Estimated by a model fitted to DFT

estimated r2SCAN+rVV10 run on I41/amd YSi2(001) on R-3m La2GeI2(0001) (remark: this method failed a lab check: work of separation) finished: ideal work of separation (W_sep) = 0.34 J/m^2
estimated r2SCAN+rVV10 run on Pnma Co2Si (100)/Pm-3m ScPt (110) junction finished: ideal work of separation (W_sep) = 3.69 J/m^2
estimated r2SCAN+rVV10 run on P4mm BaTiO3 (210)/R-3m TlBiTe2 (0001) junction finished: ideal work of separation (W_sep) = 0.52 J/m^2
estimated r2SCAN+rVV10 run on Pm-3n Mo3Si(111) on P213 RhSi(111) finished: ideal work of separation (W_sep) = 5.09 J/m^2
estimated r2SCAN+rVV10 run on I4_1/a BaWO4 (001)/Cmcm Sr3Sn2O7 (100) junction finished: ideal work of separation (W_sep) = 0.93 J/m^2
estimated r2SCAN+rVV10 run on P6_3/mmc Zn (10-10)/P6_3/mmc PdTe (10-10) junction finished: ideal work of separation (W_sep) = 0.74 J/m^2
estimated r2SCAN+rVV10 run on P6_3/mmc Ti2AlC (0001)/P6_3/m Ba4Ta2O9 (10-10) junction (remark: this method failed a lab check: work of separation) finished: ideal work of separation (W_sep) = 0.93 J/m^2
estimated r2SCAN+rVV10 run on Pm-3m NdZn (111)/Cmcm ScGe (111) junction finished: ideal work of separation (W_sep) = 2.05 J/m^2
estimated r2SCAN+rVV10 run on Cmcm NiB (010)/Pnma SrNbO3 (101) junction finished: ideal work of separation (W_sep) = 2.37 J/m^2
estimated r2SCAN+rVV10 run on Fd-3m HfMo2 (100)/Pnma BiCuS2 (001) junction (remark: this method failed a lab check: work of separation) finished: ideal work of separation (W_sep) = 3.58 J/m^2
estimated r2SCAN+rVV10 run on P-6m2 NbN(10-10) on F-43m InAs(110) (remark: this method failed a lab check: work of separation) finished: ideal work of separation (W_sep) = 0.69 J/m^2
estimated r2SCAN+rVV10 run on F-43m CuCl (110)/C2/c BiO2 (100) junction finished: ideal work of separation (W_sep) = 0.26 J/m^2